{"compound": "Mg2Pb(OH)6", "space_group": "P21/c", "method": "ML-r2SCAN", "r2SCAN gap without the coupling [eV]": 3.98}
{"compound": "Fr2NaRhCl6", "space_group": "Fm-3m", "method": "ML-r2SCAN", "r2SCAN gap without the coupling [eV]": 1.85}
{"compound": "NaLiNb2S4", "space_group": "P-3m1", "method": "ML-r2SCAN", "r2SCAN gap without the coupling [eV]": 0.80}
{"compound": "Cs2USBr5", "space_group": "I4mm", "method": "ML-r2SCAN", "r2SCAN gap without the coupling [eV]": 1.64}
{"compound": "VPtAl", "space_group": "F-43m", "method": "ML-r2SCAN", "r2SCAN gap without the coupling [eV]": 0.39}
{"compound": "K4AgAuBi2", "space_group": "C2/m", "method": "ML-r2SCAN", "r2SCAN gap without the coupling [eV]": 1.26}
{"compound": "C10H12IN3", "space_group": "P-1", "method": "ML-r2SCAN", "r2SCAN gap without the coupling [eV]": 2.58}
{"compound": "Si4Mo3P2O21", "space_group": "P4/n", "method": "ML-r2SCAN", "r2SCAN gap without the coupling [eV]": 2.19}